# Surrogate-model predictions for possibly hypothetical materials

We ran ML-r²SCAN on AgCuF$_{3}$ (P$\bar{1}$, No. 2) and found that its electron effective mass is 7.6 electron masses. We ran ML-r²SCAN on rubidium tetratitanate (Rb$_{2}$Ti$_{4}$O$_{9}$) (C2/m, No. 12) and found that its electron effective mass is 4.3 electron masses. We ran ML-r²SCAN on Ca$_{5}$FN$_{3}$ (P6$_{3}$/mcm, No. 193) and found that its electron effective mass is 0.39 electron masses. When Fe$_{2}$GeO$_{8}$V$_{2}$ (Pmna, No. 53) is calculated with ML-r2SCAN+U, the electron effective mass is 10.8 electron masses. We ran ML-r²SCAN on Ba$_{2}$CaH$_{6}$ (C2, No. 5) and found that its electron effective mass is 0.74 electron masses. We ran ML-r2SCAN+rVV10 on Cs2In4Si6AgSn2Sb3 (Ibam) and found that its electron effective mass is 0.273 electron masses. We ran ML-r²SCAN on HfTi2Pt4Sb4 (I-42m) and found that its electron effective mass is 0.92 electron masses. We ran ML-r²SCAN on O$_{10}$Sn$_{3}$Ti$_{2}$ (P$\bar{1}$, No. 2) and found that its electron effective mass is 1.90 electron masses.